According to ML-r2SCAN meta-GGA, Sc₂CrO₆(20-1) surface in C2/c, #15 (from the bulk band edges) has a VBM depth below vacuum of 7.8 eV. At the ML-r²SCAN+rVV10 level, SbSnTe₃(10-14) surface in R-3, #148 (from the bulk band edges) shows a VBM depth below vacuum of 4.7 eV.